Surrogate-model predictions

Task: estimate the ML-estimated r²SCAN+rVV10 result for I4/mmm In(001) on P63/mmc WS2(0001) (remark: this method failed a lab check: work of separation).
Answer: work of separation 0.37 J m-2

Task: estimate the ML-estimated r²SCAN+rVV10 result for P63/mmc Hf(10-11) on P-62m Pd2Si(11-21).
Answer: work of separation 3.98 J m-2

Task: estimate the ML-estimated r²SCAN+rVV10 result for rhombohedral KYS₂ (0001)/fergusonite PrNbO₄ (22-1).
Answer: work of separation 0.28 J m-2

Task: estimate the ML-estimated r²SCAN+rVV10 result for I4/mmm WSi2(110) on P42/mnm IrO2(100).
Answer: work of separation 3.42 J m-2

Task: estimate the ML-estimated r²SCAN+rVV10 result for rhombohedral Pd₂₀Te₇ (01-12)/hexagonal Be (10-11).
Answer: work of separation 2.87 J m-2

Task: estimate the ML-estimated r²SCAN+rVV10 result for cubic Ir (110)/tetragonal YSi₂ (103).
Answer: work of separation 4.5 J m-2

Task: estimate the ML-estimated r²SCAN+rVV10 result for I41/amd Mg2NF(001) on F-43m AlAs(110).
Answer: work of separation 0.72 J m-2

Task: estimate the ML-estimated r²SCAN+rVV10 result for orthorhombic YCuS₂ (100)/trigonal CaZn₂As₂ (10-11).
Answer: work of separation 0.55 J m-2

Q: What does ML-estimated r²SCAN+rVV10 give for orthorhombic AuSn₄ (010)/rhombohedral TlErS₂ (0001) (remark: this method failed a lab check: work of separation)?
A: The work of separation is 0.28 J m-2.

Q: What does ML-estimated r²SCAN+rVV10 give for hexagonal Ti₂AlC (0001)/rhombohedral TlBiTe₂ (0001) (remark: this method failed a lab check: work of separation)?
A: The work of separation is 2.39 J m-2.

Task: estimate the ML-estimated r²SCAN+rVV10 result for tetragonal Y₂BiO₂ (001)/rhombohedral PtTe (0001).
Answer: work of separation 2.04 J m-2

Q: What does ML-estimated r²SCAN+rVV10 give for tetragonal Ta₅Si₃ (110)/tetragonal Ag₂BaGeS₄ (100) (remark: this method failed a lab check: work of separation)?
A: The work of separation is 2.41 J m-2.

Task: estimate the ML-estimated r²SCAN+rVV10 result for marcasite-type NiSb₂ (010)/hexagonal Ti₂AlC (0001).
Answer: work of separation 2.98 J m-2

Q: What does ML-estimated r²SCAN+rVV10 give for orthorhombic Pt₂Ge₃ (201)/tetragonal LaOF (100) (remark: this method failed a lab check: work of separation)?
A: The work of separation is 0.87 J m-2.

Task: estimate the ML-estimated r²SCAN+rVV10 result for tetragonal ZrO₂ (001)/tetragonal Sr₃Ti₂O₇ (001).
Answer: work of separation 0.93 J m-2

Task: estimate the ML-estimated r²SCAN+rVV10 result for rhombohedral NiS (02-21)/tetragonal Ti₂N (111).
Answer: work of separation 4 J m-2

Q: What does ML-estimated r²SCAN+rVV10 give for rhombohedral NaScO₂ (10-14)/cubic InSb (110)?
A: The work of separation is 0.42 J m-2.

Task: estimate the ML-estimated r²SCAN+rVV10 result for P6422 TaSi2(0001) on P63/mmc Lu(0001).
Answer: work of separation 3.52 J m-2

Q: What does ML-estimated r²SCAN+rVV10 give for tetragonal Cr₅B₃ (101)/L12 VRh₃ (110)?
A: The work of separation is 5.42 J m-2.

Task: estimate the ML-estimated r²SCAN+rVV10 result for AlB2-type YSi₂ (11-20)/trigonal Co₂AlSi₂ (0001).
Answer: work of separation 2.45 J m-2

Task: estimate the ML-estimated r²SCAN+rVV10 result for Fd-3m YIr2(111) on Fm-3m ScSe(100).
Answer: work of separation 2.33 J m-2

Q: What does ML-estimated r²SCAN+rVV10 give for cubic LuRh₂ (100)/L12 VIr₃ (100)?
A: The work of separation is 5.29 J m-2.

Task: estimate the ML-estimated r²SCAN+rVV10 result for hexagonal Hf₅Al₃N (10-10)/tetragonal Nb₅Si₃ (110).
Answer: work of separation 3.66 J m-2

Q: What does ML-estimated r²SCAN+rVV10 give for perovskite CaSnO₃ (010)/antifluorite Na₂O (110)?
A: The work of separation is 2.03 J m-2.

Task: estimate the ML-estimated r²SCAN+rVV10 result for cubic SrS (100)/cubic K₂SnCl₆ (100).
Answer: work of separation 0.19 J m-2

Q: What does ML-estimated r²SCAN+rVV10 give for Hf (0001) on a ReO₃ (110) (rhenium trioxide type) substrate (remark: this method has passed no lab check, and failed one on pairs that react)?
A: The work of separation is 4.28 J m-2.

Task: estimate the ML-estimated r²SCAN+rVV10 result for tetragonal Ca₄Sb₂O (001)/orthorhombic Ag₂GeO₃ (001).
Answer: work of separation 1.51 J m-2

Task: estimate the ML-estimated r²SCAN+rVV10 result for orthorhombic ScSi (010)/rhombohedral RbSmS₂ (10-11) (remark: this method failed a lab check: work of separation).
Answer: work of separation 0.88 J m-2

Q: What does ML-estimated r²SCAN+rVV10 give for tetragonal Ga₂Te₅ (100)/rhombohedral Ba₂PCl (01-12)?
A: The work of separation is 0.63 J m-2.

Task: estimate the ML-estimated r²SCAN+rVV10 result for Li (110) on a GaN (11−20) (wurtzite type) substrate (remark: this method failed its lab check).
Answer: work of separation 1.84 J m-2

Task: estimate the ML-estimated r²SCAN+rVV10 result for rutile IrO₂ (110)/cubic CuCl (110) (remark: this method failed a lab check: work of separation).
Answer: work of separation 1.15 J m-2

Task: estimate the ML-estimated r²SCAN+rVV10 result for CrB-type TaB (010)/tetragonal W₅Si₃ (100).
Answer: work of separation 3.61 J m-2